Estimates for ideal, clean interfaces

formula; method; remark; work of separation (WoS) [J/m²]
Rb2S3(010) on cubic ZnS(100); ML-r2SCAN+rVV10; -; 0.8
Cmcm ZrSi2(001) on P63/mmc Tc(10-10); ML-r2SCAN+rVV10; -; 3.9
I-42d CaGeN2(110) on P63mc MgTe(10-10); ML-r2SCAN+rVV10; -; 0.7
Pm-3m TmAu(111) on P-3m1 MgBr2(0001); ML-r2SCAN+rVV10; this method failed a lab check: work of separation; 0.6
I4/mcm Nb5Si3(100) on Fm-3m Co(100); ML-r2SCAN+rVV10; -; 4.7
MnBi(10-10) on MgSiAs2(100); ML-r2SCAN+rVV10; this method failed a lab check: work of separation; 1
CaTe(100) on GaP(110); ML-r2SCAN+rVV10; -; 0.3
P213 PdGa(100) on Fm-3m TiN(100); ML-r2SCAN+rVV10; -; 1.4
ScB12(100) on IrO2(100); ML-r2SCAN+rVV10; -; 3.8
Ti3Se4(10-10) on CaSb2O6(10-11); ML-r2SCAN+rVV10; this method failed a lab check: work of separation; 2.2
Xe(110) on K3AuO(110); ML-r2SCAN+rVV10; -; 0.1
LaZn5(0001) on Ta5N6(0001); ML-r2SCAN+rVV10; -; 3
Im-3m Nb(110) on R-3m RbSmSe2(0001); ML-r2SCAN+rVV10; this method failed a lab check: work of separation; 0.3
PdCu3(110) on HfGe2(010); ML-r2SCAN+rVV10; -; 3.5
P63/mcm Hf5Si3(0001) on I4/m Ti4O5(101); ML-r2SCAN+rVV10; -; 3.5
ZrS3(001) on Ge(100); ML-r2SCAN+rVV10; -; 0.6